Estimated by a model fitted to DFT

We ran surrogate r2SCAN+rVV10 on orthorhombic magnesium silicon nitride (100)/orthorhombic distrontium silicide (010) and found that its ideal work of separation (W$_{sep}$) is 1.7 J/m^2.